Surrogate-model predictions

With ML-predicted r2SCAN, we obtain for vacancy-assisted diffusion of substitutional N on Te sites in CdTe (1- charge state) a migration barrier of 2.06 eV. With ML-estimated r2SCAN, we obtain for diffusion of interstitial Fe in bulk 2H-WSe2 (P6_3/mmc) (neutral charge state) a migration barrier of 1.06 eV. Calculations on vacancy-assisted diffusion of substitutional Te on N sites in AlN (2+ charge state) with ML-estimated r2SCAN yield a migration barrier of 4.63 eV. Calculations on diffusion of interstitial As in rutile GeO2 (P4_2/mnm) (1+ charge state) with ML-estimated r2SCAN yield a migration barrier of 0.88 eV. With estimated r2SCAN, we obtain for diffusion of interstitial Sn in orthorhombic Si2N2O (Cmc2_1) (2+ charge state) a migration barrier of 0.96 eV. With ML-predicted r2SCAN, we obtain for diffusion of interstitial Zr in wurtzite BeO (P6_3mc) (2+ charge state) a migration barrier of 1.5 eV. Calculations on vacancy-assisted diffusion of substitutional Au on Si sites in C54 TiSi2 (Fddd) with surrogate r2SCAN yield a migration barrier of 1.25 eV. Calculations on vacancy-assisted diffusion of substitutional Ti on B sites in zinc-blende BAs (F-43m) (2+ charge state) with ML-predicted HSE06 yield a migration barrier of 4.1 eV.